formula & symmetry & method & predicted VBM–CBM gap [eV] \\
\hline
Ti9Co3NiPtS20 & I4/mmm & ML-DFT-HSE06 & 0.0 \\